Formula, Functional, Interfacial energy γ [J/m²]
BeAu on InP(001), ML-r²SCAN, 0.66
YS on ZnO(10-10), ML-r²SCAN, -2.50
Gd3Si5 in contact with BAs (001), ML-r²SCAN, 0.14
Ti4P3 in contact with ZnO (000-1), ML-r²SCAN, -2.10
TiAl2 in contact with AlSb (110), ML-r²SCAN, 1.23
PtSi on Ga2AsP(001), ML-r²SCAN, 0.77
TiAl3 on InGaAs2(001), ML-r²SCAN, 0.86
V in contact with 4H-SiC (0001), ML-r²SCAN, 0.77
Hf3Rh5 in contact with Ga2AsSb (001), ML-r²SCAN, 0.75
ZrGe2 in contact with AlGaN2 (10-10), ML-r²SCAN, 0.94
ScCo2 in contact with diamond (110), ML-r²SCAN, 3.63
Dy in contact with GaSb (110), ML-r²SCAN, -2.67
ScP in contact with AlN (0001), ML-r²SCAN, 1.96
YCu2 on In2AsP(001), ML-r²SCAN, -1.07
WC on ZnSe(001), ML-r²SCAN, 2.60
ScGa2 in contact with β-Ga2O3 (100), ML-r²SCAN, -1.46
AuAl2 in contact with CdS (000-1), ML-r²SCAN, 0.31
VIr on Si(001), ML-r²SCAN, 0.46
ZrB2 in contact with GaN (0001), ML-r²SCAN, 0.37
"TaNi3 in contact with Si (001), with interfacial As", ML-r²SCAN, 0.42
Pt3In in contact with AlN (10-10), ML-r²SCAN, 1.95
Mo3Si in contact with CdS (000-1), ML-r²SCAN, 1.08
TiSi on BeTe(001), ML-r²SCAN, 1.07
α-FeSi2 on AlAs(001), ML-r²SCAN, 1.88